Surrogate-model predictions

Within ML-HSE06, S on N's site next to a vacancy of N in wurtzite GaN (remark: shallow levels aren't counted) is found to have a location of ε(+1/0) above the valence band edge of 2.57 eV.

Au substituting for Si paired with a N_Si substitution in 4H-SiC was studied in estimated HSE06 (remark: shallow levels aren't counted), where its transition level above valence band (-1/-2) equals 2.36 eV.

A single Cu interstitial immediately neighbouring In occupying one Zr site in HfZrO4 (space group Pc) (an ordered alloy) was studied in ML-HSE06 (remark: shallow levels aren't counted), where its transition level above valence band (-2/-3) equals 5.45 eV.

S on the O sublattice directly beside Mg on the Hf sublattice in HfO2 (space group Pca21) was studied in estimated HSE06 (remark: shallow levels aren't counted), where its transition level above valence band (0/-2) equals 2.6 eV.

Within estimated HSE06, the first-neighbour pair formed by a single Nb atom replacing Al and H at an interstitial site in wurtzite AlN (remark: shallow levels aren't counted) is found to have a ε(+1/0) − E_V of 3.76 eV.